{"formula": "CdRe2Ti3(001) surface", "sg": "P4/mmm", "xc": "an ML model of the study of adsorption in HSE06 (starting from r2SCAN's structures)", "HSE06 adsorption energy of OH [eV]": -1.64}
{"formula": "InxGa1−xAs (x = 0.5625)/InxGa1−xSb (x = 0.125) heterojunction on a (001) InAs0.4375Sb0.5625 substrate", "xc": "ML-HSE06+SOC", "remark": "this method failed a lab check", "CBM of In0.125Ga0.875Sb relative to In0.5625Ga0.4375As [eV]": 0.69}
{"formula": "Zr4Co2SnRu2C", "sg": "C2", "xc": "ML-r2SCAN", "enthalpy of formation [eV/atom]": -0.50}
{"formula": "Re6Ge3Te6Ir4", "sg": "Cmm2", "xc": "ML-r2SCAN", "intrinsic resistivity at 300 K [micro-ohm cm]": 121}
{"formula": "NbAlRaO5", "sg": "C2/c", "xc": "ML-r2SCAN", "hole eff. mass [m₀]": 2.81}
{"formula": "Fd-3m Ge(100) on I-4 Cu2ZnSnS4(100)", "xc": "ML-r2SCAN+rVV10", "remark": "this method failed a lab check", "ideal work of separation (W_sep) [J m⁻²]": 1.38}
{"formula": "cubic Co2MnSi(110) contact to orthorhombic YF3(010)", "xc": "ML-r2SCAN+rVV10 with HSE06 band edges", "remark": "this method failed a lab check", "n-type barrier height [eV]": 3.77}
{"formula": "Hf3CBi(130) surface", "sg": "Cmcm", "xc": "ML-RPBE", "DFT-RPBE adsorption energy E_ads of H [eV]": -1.07}
{"formula": "In32Sn2Bi30O", "sg": "Pm", "xc": "ML-r2SCAN+rVV10", "enthalpy of formation [eV/atom]": -0.06}
{"formula": "YNiMoO7H3", "sg": "Pnma", "xc": "ML-r2SCAN+U", "hole eff. mass [m₀]": 5.1}
{"formula": "Rh2Mn", "sg": "R3m", "xc": "ML-r2SCAN", "plasma frequency ω_p [eV]": 3.76}
{"formula": "Th2SrBaO6(110) surface", "sg": "P4/mmm", "xc": "ML-r2SCAN", "surface energy [J m⁻²]": 0.87}
{"formula": "In2Pd4YBa", "sg": "P-6m2", "xc": "ML-r2SCAN", "plasma frequency ω_p [eV]": 4.82}
{"formula": "interface between IrO2 and N-terminated diamond(001)", "xc": "ML-r2SCAN", "interface energy [J m⁻²]": 2.09}
{"formula": "LiNbTe2", "sg": "P21/m", "case": "(10-1) surface", "xc": "ML-RPBE", "OOH adsorption energy (RPBE) [eV]": 3.29}
{"formula": "wurtzite-type ZnO(10−10) covered by Mg(0001)", "xc": "ML-r2SCAN+rVV10 with HSE06 band edges", "n-type barrier height [eV]": -0.36}